Estimates, from a fitted model

Columns: ML-estimated atomic volume Ω [Å^3]; ML-estimated bulk modulus B [gigapascals]; ML-estimated thermal conductivity [W/(m K)]
GdNb₃Si₇, 15.91 154 15
SmCu2P2HO8, 12.08 73 1.3
H₈OsC₆N₂Cl₂, 11.65 13.3 2.0
Au₃GeLa₃, 25.6 70 3.5
Au₂Cr₄MgO₁₆, 14.79 33.4 3.0
AsH₅AuC₅ClO, 13.07 13.4 1.6
BaCa₂Ge₂O₈Zn, 13.97 93 1.9
MgAsH₅C₂O₄, 10.96 22.0 1.7
Sc2Te4O11, 14.66 44.4 1.7
Mn₀.₉₆B₀.₀₄Fe, 11.78 153 13
Cu0.95Pb0.05H4C3IN, 13.39 14.3 1.9
C₆K₅O₃PPb, 20.9 26.9 1.4
F₃I, 17.30 13.5 1.1
K3Cu2Cl5 (Pnma), 25.9 20.5 0.64
HC₃SnO, 13.52 21.2 3.9
Y₃I₁.₉₈Br₀.₀₂, 32.4 35.0 2.0